Surrogate-model predictions

formula, method, remark, work of separation [J/m²]
I41/amd Mo2N(100) grown on F-43m CdS(100), estimated r2SCAN+rVV10, this method failed a lab check: work of separation, 2.01
I4/mmm Hf3Te2(001) grown on Pm-3m Cu3Au(100), estimated r2SCAN+rVV10, -, 1.21
Pb(001) deposited on NaTaO3(010) (orthorhombic perovskite type), estimated r2SCAN+rVV10, this method failed a lab check: a work of adhesion's change between two substrates, 0.37
Ima2 Sr2In2O5(100) grown on C2/m Al2O3(100), estimated r2SCAN+rVV10, -, 1.11
R-3 ZnGeO3(0001) grown on Pbcn MgNb2O6(100), estimated r2SCAN+rVV10, -, 1.61
Cmcm NiB(111) grown on Pm-3m PrMg(100), estimated r2SCAN+rVV10, -, 2.9
I4/mmm MoSi2(101) grown on P4/mbm YB4(110), estimated r2SCAN+rVV10, -, 3.08
Pm-3m TmAu(111) grown on R-3m RbLaO2(0001), estimated r2SCAN+rVV10, this method failed a lab check: work of separation, 0.42
Pnnm FeAs2(101) grown on Fm-3m CsF(100), estimated r2SCAN+rVV10, -, 0.34
Pd(111) deposited on InTaO4(−111) (wolframite type), estimated r2SCAN+rVV10, this method failed a lab check: a work of adhesion's change between two substrates, 1.26
Fm-3m GdSb(100) on Fm-3m RbH(100), estimated r2SCAN+rVV10, this method failed a lab check: work of separation, 0.54
Pnma PbBi2S4(001) grown on R-3c Al2O3(0001), estimated r2SCAN+rVV10, -, 0.86
Pm-3m FeCo(110) grown on Pnma Pt3Ge2(100), estimated r2SCAN+rVV10, -, 3.55
Fm-3m LaTe(100) grown on Pm-3m NbO(100), estimated r2SCAN+rVV10, -, 1.47
R-3m KLuS2(10-14) on R-3m NaInSe2(10-14), estimated r2SCAN+rVV10, -, 0.89
P4/nmm InBi(102) grown on P63/m Nb3Te4(10-10), estimated r2SCAN+rVV10, -, 0.94